K3As(10-10) on SrH2(001), lattice match 2
functional: ML-r²SCAN+rVV10
remark: this method failed a lab check
work of separation W_sep: 0.4 J/m^2

Fm-3m CaS(100) on F-43m CdSe(111)A, fit 3
functional: ML-r²SCAN+rVV10
remark: this method failed a lab check
work of separation W_sep: 0.6 J/m^2

CoSi2(110) on CeO2(111)
functional: ML-r²SCAN+rVV10
remark: this method failed a lab check
work of separation W_sep: 2.0 J/m^2

I4/mcm Ba3SiO5(001) on P-3m1 Er2O2Se(0001)
functional: ML-r²SCAN+rVV10
remark: this method failed a lab check
work of separation W_sep: 1.0 J/m^2

Pt2Ge(10-10) on WN(0001)
functional: ML-r²SCAN+rVV10
remark: this method failed a lab check
work of separation W_sep: 5.0 J/m^2

Co2FeSi(111) on LiCl(100)
functional: ML-r²SCAN+rVV10
remark: this method failed a lab check
work of separation W_sep: 0.7 J/m^2

V2B3(111) on WC(11-20)
functional: ML-r²SCAN+rVV10
remark: this method failed a lab check
work of separation W_sep: 4.8 J/m^2

Cmc21 BaMgF4(010) on Cmcm Ta3N5(001)
functional: ML-r²SCAN+rVV10
remark: this method failed a lab check
work of separation W_sep: 1.0 J/m^2

MnSe(100) on MoGe2(001)
functional: ML-r²SCAN+rVV10
remark: this method failed a lab check
work of separation W_sep: 1.7 J/m^2

I4/mcm CuAl2(101) on P4/nmm SrHCl(001), fit 2
functional: ML-r²SCAN+rVV10
remark: this method failed a lab check
work of separation W_sep: 0.3 J/m^2

CrO2(110) on orthorhombic CaSnO3(010)
functional: ML-r²SCAN+rVV10
remark: this method failed a lab check
work of separation W_sep: 1.6 J/m^2

Th(100) on Ba5Sb4(001)
functional: ML-r²SCAN+rVV10
remark: this method failed a lab check
work of separation W_sep: 1.0 J/m^2

AuSn(0001) on TaAs(001)
functional: ML-r²SCAN+rVV10
remark: this method failed a lab check
work of separation W_sep: 3.4 J/m^2

cubic GaN(110) on CaB2O4(001)
functional: ML-r²SCAN+rVV10
remark: this method failed a lab check
work of separation W_sep: 0.9 J/m^2

Al(100) on CaSO4(100)
functional: ML-r²SCAN+rVV10
remark: this method failed a lab check
work of separation W_sep: 0.3 J/m^2

PbI2(0001) [4H polytype] on hexagonal CdS(0001)A
functional: ML-r²SCAN+rVV10
remark: this method failed a lab check
work of separation W_sep: 0.3 J/m^2

LiBr(100) on BiOCl(001)
functional: ML-r²SCAN+rVV10
remark: this method failed a lab check
work of separation W_sep: 0.3 J/m^2

NiAl(110) on VNi3(101)
functional: ML-r²SCAN+rVV10
remark: this method failed a lab check
work of separation W_sep: 4.4 J/m^2

Na3OCl(110) on Sm2O2Te(102)
functional: ML-r²SCAN+rVV10
remark: this method failed a lab check
work of separation W_sep: 1.0 J/m^2

Ni2In3(0001) on MoSe2(0001)
functional: ML-r²SCAN+rVV10
remark: this method failed a lab check
work of separation W_sep: 0.6 J/m^2

TbMg(111) on CuTe(001)
functional: ML-r²SCAN+rVV10
remark: this method failed a lab check
work of separation W_sep: 2.3 J/m^2

Pb2ZrTiO6(100) [perovskite (110)] on CsICl2(01-12)
functional: ML-r²SCAN+rVV10
remark: this method failed a lab check
work of separation W_sep: 0.5 J/m^2

Sr(0001) on hexagonal GaN(11-20)
functional: ML-r²SCAN+rVV10
remark: this method failed a lab check
work of separation W_sep: 1.7 J/m^2

Fm-3m Co(111) on F-43m ZnTe(110)
functional: ML-r²SCAN+rVV10
remark: this method failed a lab check
work of separation W_sep: 1.5 J/m^2